Machine-learning estimates for materials that may not exist (not first-principles results):

Crystal & Theory & Remark & Work of separation [J/m^2] \\
\hline
Pm-3m CoAl(110) on C2/m Pt3Si(10-1) & ML-r2SCAN+rVV10 & this method failed a lab check & 3.8 \\
orthorhombic SrCaSn (100) covered by L12 VRh3 (110), coincidence cell 3 & ML-r2SCAN+rVV10 & this method failed a lab check & 2.4 \\
cubic ZnS (100) covered by orthorhombic ZrGe2 (010) & ML-r2SCAN+rVV10 & this method failed a lab check & 1.7 \\
F-43m SiGe(110) on Cmc21 Ag2GeS3(010) & ML-r2SCAN+rVV10 & this method failed a lab check & 1.6 \\
anti-Ruddlesden–Popper Ca4Bi2O (001) covered by cubic Mg3NF3 (100) & ML-r2SCAN+rVV10 & this method failed a lab check & 0.7 \\
cubic Sc3InN (110) covered by hexagonal VP (10-10) & ML-r2SCAN+rVV10 & this method failed a lab check & 2.3 \\
monoclinic ZnV2O6 (001) covered by hexagonal AuSn (10-11) & ML-r2SCAN+rVV10 & this method failed a lab check & 0.6 \\
rock-salt KF (100) covered by hexagonal Mg (0001) & ML-r2SCAN+rVV10 & this method failed a lab check & 0.2 \\
orthorhombic CsS (011) covered by rhombohedral Ga2O3 (01-12) & ML-r2SCAN+rVV10 & this method failed a lab check & 0.5 \\
CaGeP2 (101) (I-42d) covered by bcc Li (100) & ML-r2SCAN+rVV10 & this method failed a lab check & 1.7 \\
cubic LuS (100) covered by hexagonal WC (11-20) & ML-r2SCAN+rVV10 & this method failed a lab check & 2.8 \\
stannite Cu2CdGeTe4 (001) covered by tetragonal SnO2 (100) & ML-r2SCAN+rVV10 & this method failed a lab check & 0.5 \\
fcc Cu (111) covered by tetragonal CuAu (001), coincidence cell 2 & ML-r2SCAN+rVV10 & this method failed a lab check & 3.5 \\
InSe (0001) (P-6m2) covered by NiAs-type RhTe (10-11) & ML-r2SCAN+rVV10 & this method failed a lab check & 0.4 \\
MoSi2-type OsAl2 (001) covered by cubic ZrOS (100) & ML-r2SCAN+rVV10 & this method failed a lab check & 2.7 \\
cubic Ge (110) covered by hexagonal MnTe (0001), coincidence cell 3 & ML-r2SCAN+rVV10 & this method failed a lab check & 1.1 \\